These calculated values have been blurred a little, so none is exact

zinc-blende InP, P_In substitution by approximate HSE06 → ε(+2/+1) referenced to the valence band edge 0.88 eV
cubic Sc2O3, 1NN complex of the Al-on-Sc substitution with the Al_Sc substitutional defect by approximate HSE06 → position of the 0/-1 level above the VBM 6.09 eV
zinc-blende AlAs (F-43m), 1NN complex of H at an interstitial site with Te on the As sublattice by approximate HSE06 (remark: Te_As–H_i(+2) is lower with its parts further apart) → +2/0 level relative to the VBM 0.41 eV
monoclinic HfO2 (P21/c), Sc on Hf's site next to interstitial Li by approximate HSE06 (remark: some electrons of Sc_Hf–Li_i(-1) may be the host's own) → (0/-1) level measured from the valence band maximum 5.55 eV
zinc-blende GaAs (F-43m), As at a site normally held by Ga next to O on the As sublattice by approximate HSE06 → +1/-1 ionization level above the VBM 1.01 eV
molybdenite (MoS2) (P63/mmc), complex of a single Cl atom replacing S and substitutional C on the S site at nearest-neighbour separation by approximate HSE06 → ε(0/-1) referenced to the valence band edge 0.32 eV
HfZrO4 (Pc), vacancy left by a missing O atom directly beside the Al-on-Hf substitution, an ordered alloy by approximate HSE06 → 0/-1 ionization level above the VBM 3.75 eV
wurtzite AlN, C_N-V_N complex by approximate HSE06 → ε(+2/+1) above the valence band maximum 1.9 eV
wurtzite GaN (P63mc), Si on Ga's site next to interstitial H by approximate HSE06 → transition level above valence band (+2/0) 2.45 eV
monoclinic ZrO2 (P21/c), complex of a C_O substitution and titanium replacing a zirconium atom by approximate HSE06 (remark: the host may rearrange around C_O–Ti_Zr(+6); C_O–Ti_Zr(+6) may not be converged) → transition level above valence band (+6/+4) 2.08 eV
α-Al2O3, C on O's site next to Si on Al's site by approximate HSE06 → ε(+3/+2) − E_V 2.41 eV
rutile SnO2, N replacing an O atom by approximate HSE06 (remark: N_O(+4) may not be converged; the host may rearrange around N_O(+4)) → transition level above valence band (+4/0) 0.72 eV
bulk hexagonal BN, Al on B's site next to B on N's site by approximate HSE06 → ε(+1/0) − E_V 1.24 eV
hafnon (HfSiO4), F_O-V_Hf pair by approximate HSE06 (remark: the host may rearrange around F_O–v_Hf(+1)) → ε(+1/-1) referenced to the valence band edge 2.21 eV
rutile GeO2, nearest-neighbor pair of a H atom at an interstitial site and a vacant O site by approximate HSE06 (remark: the atom fills the vacancy) → position of the +3/+1 level above the VBM 2.03 eV
crystalline InGaZnO4, with Ga and Zn ordered in rows, nearest-neighbor pair of an O interstitial and a Mg_Zn substitution by approximate HSE06 → (0/-2) level measured from the valence band maximum 2.34 eV
anatase (TiO2), F on the O site beside Al substituting for Ti by approximate HSE06 → transition level above valence band (+1/0) 0.82 eV